Estimates, from a fitted model

# ML-estimated thermal conductivity k [W/(m K)]; ML-estimated Debye temperature θ_D [K]; ML-estimated formation energy [eV per atom]; ML-estimated atomic volume [Å³]; ML-estimated bulk modulus K [gigapascals]
YCoSb 2.4 310 -0.76 20.2 98
Ti₃I₀.₅₆Br₆.₄₄ 1.5 150 -1.41 27.5 15.8
Nb₃Si₂Te₆ 1.9 220 -0.56 25.4 46.0
Ba₄Hf₃S₁₀ 1.0 270 -2.12 25.8 71
K₄CdSb₂ 1.1 150 -0.48 43.5 14.1
K₃Ga₄P₂O₈F₉ 1.9 390 -2.77 13.31 55
Cd₃Ga₂P₄O₁₆ 2.3 390 -2.27 12.26 77
Fe₀.₃Zn₀.₇O 5.2 440 -1.70 11.14 150
Ce₇Te₆S₆ 1.2 230 -1.98 27.8 60
NaGa2AgTe4 0.9 150 -0.49 30.9 31.5
CsDy0.98Er0.02F4 1.6 230 -3.95 18.59 41.3
trigonal FeSiTe₃ [P3̄] 1.8 190 -0.22 27.1 31.1
NdNi₄P₁₂ 7.9 530 -0.52 14.88 137
CdSnP₁.₁₄As₀.₈₆ 3.9 250 -0.17 26.2 61
La₂Ag₆Sb₂O₁₁ 1.3 270 -1.57 15.00 105
LiTlS₂ 2.3 220 -0.72 23.2 36.7
GeInO₃ 17 410 -1.83 13.83 125
CaCr₂Te₄ 1.8 210 -0.76 27.1 48.4
Cl₆CoK₄ 1.1 220 -1.92 27.8 19.2
N₀.₇₇Sn₀.₂₃ 14 400 0.48 12.86 68
RuSb₃ 4.7 270 -0.23 23.6 103
Zn₀.₇₁Be₀.₂₉Se 5.2 310 -0.90 21.0 72
Zn0.3Mg0.7Se 3.9 260 -1.30 24.9 55
Ca1.004Mg0.982Fe0.011Mn0.003C1.88F0.12O6 5.7 580 -2.41 10.63 97
TlGaBP₂HO₉ 1.3 370 -2.20 12.13 47.2
LuRh₄As₂ 7.2 280 -0.79 15.54 179
Y2Se3 2.6 250 -2.14 27.8 55
Ca₁.₀₀₄Mg₀.₉₈₂Fe₀.₀₀₂₂In₀.₀₀₈₈Ni₀.₀₀₃Ti₂O₆ 3.0 670 -3.36 10.57 176
BaSrSi 1.0 200 -0.43 35.6 29.1
Li2Gd2As2Se9 0.9 210 -1.03 24.4 35.8
Re₃S₄Cl 2.3 190 -0.65 21.0 26.1
Ce₄NdAg₃O₉ 1.8 320 -2.86 16.05 110